{"formula": "Ra3Sc4O9", "sg": "R3m", "case": "interstitial Pt, in the growth that favours it most", "xc": "ML-r²SCAN with HSE06 band edges", "remark": "further charges may be stable", "formation energy for EF in the middle of the band gap [eV]": 3.97}
{"formula": "MoSnO₅", "sg": "Cc", "case": "Sn vacancy defect (VSn), at the defect's most favorable μ limit", "xc": "ML-r²SCAN with HSE06 band edges", "remark": "further charges may be stable", "formation energy for EF in the middle of the band gap [eV]": 6.00}
{"formula": "Ag2ZrSe3", "sg": "C2/m", "case": "Zr vacancy, in the growth that favours it most", "xc": "ML-r²SCAN with HSE06 band edges", "remark": "further charges may be stable", "formation energy for EF in the middle of the band gap [eV]": 1.19}
{"formula": "Sn₆Cd₆Rb₂As₁₁P₃", "sg": "P2", "case": "Sn vacancy defect (VSn), at the defect's most favorable μ limit", "xc": "ML-r²SCAN+rVV10 with HSE06 band edges", "remark": "further charges may be stable", "formation energy for EF in the middle of the band gap [eV]": 1.64}
{"formula": "lanthanum fluoride selenide (LaSeF)", "sg": "P6₃/mmc", "case": "substitutional Hf impurity at the La site (HfLa), at the defect's most favorable μ limit", "xc": "ML-r²SCAN with HSE06 band edges", "remark": "further charges may be stable", "formation energy for EF in the middle of the band gap [eV]": 1.01}
{"formula": "Mg₃SrSiN₄", "sg": "I4₁/a", "case": "substitutional Li impurity at the Sr site (LiSr), at the defect's most favorable μ limit", "xc": "ML-r²SCAN with HSE06 band edges", "remark": "further charges may be stable", "formation energy for EF in the middle of the band gap [eV]": 0.88}
{"formula": "Zn₂BaAs₂", "sg": "Pnma", "case": "substitutional C impurity at the As site (CAs), at the defect's most favorable μ limit", "xc": "ML-r²SCAN with HSE06 band edges", "remark": "further charges may be stable", "formation energy for EF in the middle of the band gap [eV]": 2.31}
{"formula": "germanium (Ge)", "sg": "P6₃/mmc", "case": "substitutional Sb (SbGe), at the defect's most favorable μ limit", "xc": "ML-r²SCAN with HSE06 band edges", "remark": "further charges may be stable", "formation energy for EF in the middle of the band gap [eV]": 0.76}
{"formula": "GeTeSe₄", "sg": "P1", "case": "substitutional As impurity at the Se site (AsSe), at the defect's most favorable μ limit", "xc": "ML-r²SCAN+rVV10 with HSE06 band edges", "remark": "further charges may be stable", "formation energy for EF in the middle of the band gap [eV]": 0.88}
{"formula": "Ni3ZnO4", "sg": "Pmn21", "case": "Zn vacancy, in the growth that favours it most", "xc": "ML-r²SCAN with HSE06 band edges", "remark": "further charges may be stable", "formation energy for EF in the middle of the band gap [eV]": 2.41}
{"formula": "Sc₇Cs₃S₁₂", "sg": "P31m", "case": "substitutional As impurity at the S site (AsS), at the defect's most favorable μ limit", "xc": "ML-r²SCAN with HSE06 band edges", "remark": "further charges may be stable", "formation energy for EF in the middle of the band gap [eV]": 1.26}
{"formula": "BiAgCa₂S₄", "sg": "Fmm2", "case": "substitutional Y impurity at the Ca site (YCa), at the defect's most favorable μ limit", "xc": "ML-r²SCAN with HSE06 band edges", "remark": "further charges may be stable", "formation energy for EF in the middle of the band gap [eV]": 0.15}
{"formula": "boron (B)", "sg": "R-3m", "case": "H interstitial defect (Hᵢ), at the defect's most favorable μ limit", "xc": "ML-r²SCAN with HSE06 band edges", "remark": "further charges may be stable", "formation energy for EF in the middle of the band gap [eV]": 2.44}
{"formula": "Ni₃Cu₂P₁₀S₃₀", "sg": "C2", "case": "Ni on the P site (NiP), at the defect's most favorable μ limit", "xc": "ML-r²SCAN with HSE06 band edges", "remark": "further charges may be stable", "formation energy for EF in the middle of the band gap [eV]": 1.57}
{"formula": "Zn2SiO4", "sg": "I-42d", "case": "Cl on O's site, in the growth that favours it most", "xc": "ML-r²SCAN with HSE06 band edges", "remark": "further charges may be stable", "formation energy for EF in the middle of the band gap [eV]": 1.11}
{"formula": "ZnHoCsTe₃", "sg": "Cmcm", "case": "substitutional Mg impurity at the Ho site (MgHo), at the defect's most favorable μ limit", "xc": "ML-r²SCAN+rVV10 with HSE06 band edges", "remark": "further charges may be stable", "formation energy for EF in the middle of the band gap [eV]": -0.11}
{"formula": "GaZnBaF₇", "sg": "P2₁/c", "case": "N interstitial defect (Nᵢ), at the defect's most favorable μ limit", "xc": "ML-r²SCAN with HSE06 band edges", "remark": "further charges may be stable", "formation energy for EF in the middle of the band gap [eV]": 5.27}
{"formula": "Sr₆SeO₅", "sg": "C2/m", "case": "substitutional N impurity at the O site (NO), at the defect's most favorable μ limit", "xc": "ML-r²SCAN+rVV10 with HSE06 band edges", "remark": "further charges may be stable", "formation energy for EF in the middle of the band gap [eV]": 1.03}
{"formula": "BiB₂S₄", "sg": "P4/nnc", "case": "substitutional N impurity at the S site (NS), at the defect's most favorable μ limit", "xc": "ML-r²SCAN with HSE06 band edges", "remark": "further charges may be stable", "formation energy for EF in the middle of the band gap [eV]": 2.02}
{"formula": "GeSiS3", "sg": "P21/c", "case": "Ga on Ge's site, in the growth that favours it most", "xc": "ML-r²SCAN+rVV10 with HSE06 band edges", "remark": "further charges may be stable", "formation energy for EF in the middle of the band gap [eV]": 1.16}
{"formula": "H22C15N4O9", "sg": "Imm2", "case": "In on N's site, in the growth that favours it most", "xc": "ML-r²SCAN with HSE06 band edges", "remark": "further charges may be stable", "formation energy for EF in the middle of the band gap [eV]": 3.75}
{"formula": "AlInS₂", "sg": "P6₃mc", "case": "substitutional Cd impurity at the In site (CdIn)", "xc": "an ML model of the study of a defect (r²SCAN+rVV10, against HSE06's band edges)", "remark": "further charges may be stable", "defect formation enthalpy at mid-gap EF under the growth conditions most favourable to the defect [eV]": 0.86}
{"formula": "ordered inverse spinel magnesium orthostannate", "sg": "P4₁22", "case": "Sn vacancy defect (VSn), at the defect's most favorable μ limit", "xc": "ML-r²SCAN with HSE06 band edges", "remark": "further charges may be stable", "formation energy for EF in the middle of the band gap [eV]": 6.87}
{"formula": "Ge₄S₄", "sg": "P2₁/c", "case": "native Ge interstitial (Geᵢ)", "xc": "an ML model of the study of a defect (r²SCAN+rVV10, against HSE06's band edges)", "remark": "further charges may be stable", "defect formation enthalpy at mid-gap EF under the growth conditions most favourable to the defect [eV]": 2.18}
{"formula": "GaAl3Sb4", "sg": "P-43m", "case": "Mg on Al's site", "xc": "an ML model of the study of a defect (r²SCAN+rVV10, against HSE06's band edges)", "remark": "further charges may be stable", "defect formation enthalpy at mid-gap EF under the growth conditions most favourable to the defect [eV]": 0.42}
{"formula": "Mo₃SBr₇", "sg": "P3m1", "case": "B interstitial defect (Bᵢ), at the defect's most favorable μ limit", "xc": "ML-r²SCAN+rVV10 with HSE06 band edges", "remark": "further charges may be stable", "formation energy for EF in the middle of the band gap [eV]": 3.32}
{"formula": "Nb3SBr7", "sg": "P3m1", "case": "Te on Br's site, in the growth that favours it most", "xc": "ML-r²SCAN+rVV10 with HSE06 band edges", "remark": "further charges may be stable", "formation energy for EF in the middle of the band gap [eV]": 0.60}
{"formula": "CuZn2InSe4", "sg": "I-42m", "case": "Pm on In's site, in the growth that favours it most", "xc": "ML-r²SCAN with HSE06 band edges", "remark": "further charges may be stable", "formation energy for EF in the middle of the band gap [eV]": 1.40}
{"formula": "arsenic nitride (AsN)", "sg": "P6₃mc", "case": "substitutional Si impurity at the As site (SiAs)", "xc": "an ML model of the study of a defect (r²SCAN, against HSE06's band edges)", "remark": "further charges may be stable", "defect formation enthalpy at mid-gap EF under the growth conditions most favourable to the defect [eV]": 2.59}
{"formula": "Cr₂InRbO₈", "sg": "C2/m", "case": "substitutional F impurity at the O site (FO), at the defect's most favorable μ limit", "xc": "ML-r²SCAN with HSE06 band edges", "remark": "further charges may be stable", "formation energy for EF in the middle of the band gap [eV]": 0.36}
{"formula": "HgRh2Se4", "sg": "Fd-3m", "case": "La on Hg's site, in the growth that favours it most", "xc": "ML-r²SCAN with HSE06 band edges", "remark": "further charges may be stable", "formation energy for EF in the middle of the band gap [eV]": 1.78}
{"formula": "CdCu₂SiSe₄", "sg": "Pmn2₁", "case": "Cl interstitial defect (Clᵢ)", "xc": "an ML model of the study of a defect (r²SCAN, against HSE06's band edges)", "remark": "further charges may be stable", "defect formation enthalpy at mid-gap EF under the growth conditions most favourable to the defect [eV]": 2.79}